Properties predicted by machine learning for known or invented materials (not calculations):

According to ML-r²SCAN+U+rVV10, Cs4MnCl6 [Im-3m] has a bulk modulus B0 of 19.1 GPa.

According to ML-r2SCAN, BaCaLa6Li4N8 [Amm2] has a bulk modulus B0 of 80 GPa.

According to ML-r²SCAN+rVV10, NaCSO3Cl3·H2O [P21/c] has a bulk modulus B0 of 14.9 GPa.

At the ML-r2SCAN level, BiY2InO [P4/mmm] shows a bulk modulus B0 of 72 GPa.